Rough figures, taken from calculations and perturbed at random

Q: What does approximate r2SCAN give for the Zn interstitial, q = 0 in wurtzite AlN?
A: The rate-limiting migration barrier (within the (0 0 1) plane) is 0.42 eV.

Q: What does approximate HSE06 give for the first-neighbour pair formed by a single Ga atom replacing As and interstitial H in cubic GaAs?
A: The binding energy of the complex formed via Ga_As(-2) + H_i(+1) → Ga_As–H_i(-1) is 1.74 eV.

Q: What does approximate HSE06 give for N on O's site next to Sc on Hf's site in HfO2 in Pca21?
A: The stabilization energy of the pair in N_O(+1) + Sc_Hf(-1) → N_O–Sc_Hf(0) is 0.5 eV.

Task: estimate the approximate HSE06 result for Bi on Ge's site next to C on Ge's site in germanium.
Answer: transition level above valence band (0/-1) -0.03 eV

Q: What does approximate HSE06 give for Mg at a Sc site paired with a missing Sc atom in C-type Sc2O3 (remark: Mg_Sc–v_Sc(+1) can rearrange into a lower defect; the host may rearrange around Mg_Sc–v_Sc(+1); the host may rearrange around v_Sc(+1))?
A: The binding energy (positive if they attract) (Mg_Sc(0) + v_Sc(+1) → Mg_Sc–v_Sc(+1)) is 0.89 eV.

Task: estimate the approximate HSE06 result for Si at a site normally held by Al directly beside the Mg-on-Al substitution in alpha-Al2O3 in R-3c.
Answer: binding energy associated with Mg_Al(0) + Si_Al(+1) → Mg_Al–Si_Al(+1) -0.1 eV

Q: What does approximate HSE06 give for the Ga_Zn-Li_Zn complex in wurtzite ZnO (remark: Li_Zn probably holds its hole too weakly here)?
A: The binding energy when E_F lies at the conduction band's bottom is 0.49 eV.

Q: What does approximate r2SCAN give for Ar migration by the interstitial mechanism in Ga2O3 in C2/m (β-phase, charge 0)?
A: The migration barrier (along [0 1 0]) is 0.57 eV.